Crystal & Symmetry & Case & Method & Remark & Result \\
\hline
Mg3Au2Hg & P4/mmm & - & ML-r2SCAN meta-GGA & - & lowest of the three principal unscreened plasma energies 7.84 eV \\
GaNi$_4$Ac$_2$Ge$_3$ & P-4m2 & - & ML-r2SCAN meta-GGA & - & ρ·λ 12.9 ×10⁻¹⁶ Ω m² \\
Sr$_7$SbAs$_2$ & I4/mmm & - & ML-r2SCAN meta-GGA & - & total solar absorptance of an opaque surface 69.3 % \\
W2MoSe6 & P-6m2 & interstitial H, in the growth that favours it most & ML-r2SCAN+rVV10 with HSE06 band edges & further charges may be stable & E$_{form}$ at the VBM (q = 0) 2.01 eV \\
NbPd$_6$Sc$_5$ & Immm & - & ML-r2SCAN meta-GGA & - & ρ·λ 12.3 ×10⁻¹⁶ Ω m² \\
CuInNa$_7$O$_6$ & C222 & - & ML-r2SCAN meta-GGA & - & m*$_{DOS}$,h 11.7 m_e \\
Zr3CAu & I4/mcm & - & ML-r2SCAN meta-GGA & - & transverse acoustic velocity 3.05 km/s \\
CuZrHfSi$_4$ & Cmcm & - & ML-r2SCAN meta-GGA & - & A^U 0.283 \\
Ga$_4$La$_2$Ca$_6$O$_{15}$ & C2 & - & ML-r2SCAN meta-GGA & - & K/G 2.24 \\
Ga7As5P5 & P-1 & - & ML-r2SCAN+rVV10 & - & Debye temp. (from avg. phonon frequency) 408 K \\
Ag$_4$LaCa & Imm2 & - & ML-r2SCAN meta-GGA & - & optical absorption per unit volume of a small spherical particle in water between 400 and 700 nm 33.3 μm²/μm³ \\
Ag$_{19}$Cu$_6$Te$_2$Se$_9$ & I-4 & - & ML-r2SCAN+rVV10 & - & interband ε$_2$ at 0.75 eV 6.2 \\